Formula  Space group  Case  Method  Remark  Result
IrSn  Cm, #8  Sn–Ir antisite pair, charge: 0  ML-DFT-r2SCAN  -  energy to exchange two nearby atoms 2.37 eV
Nb2S6Sn  Fd-3m, #227  -  ML-DFT-r2SCAN  -  estimated band gap 0.00 eV
Ge3La2Rh (111)  Pmm2, #25  -  ML-DFT-r2SCAN  -  work function 3.55 eV
KFeSi3O8  P3  -  ML-DFT-HSE06  -  electronic permittivity 2.49
Ag3BiTe3  R-3, #148  -  ML-r2SCAN+rVV10  -  hole mass 0.54 m_e
iridium (100)/gallium selenide monolayer  -  -  ML-r2SCAN+rVV10  -  unrelaxed work of separation 1.24 J/m²
glassy Si23Mg10.4Y5O57.4N4.3  -  -  ML-DFT-r2SCAN  a learned potential made the glass  formation energy -2.89 eV/atom
ISb5Sr8  I-4, #82  -  ML-r2SCAN+rVV10  -  estimated band gap 1.47 eV
amorphous Fe69B17H14  -  -  ML-DFT-r2SCAN  a learned potential made the glass  density 7.04 g/cm³
ZrFe2AgF12  Immm  -  ML-PBEsol+U  without LO-TO splitting  top optical phonon 637 cm-1
amorphous Ge31P8Sn43Se18  -  -  ML-DFT-r2SCAN  a learned potential made the glass  static dielectric constant 30.0
CaGaLiN2  P63mc, #186  Va_Ga^{0}, Ga-rich  ML-DFT-r2SCAN  -  defect formation energy 5.24 eV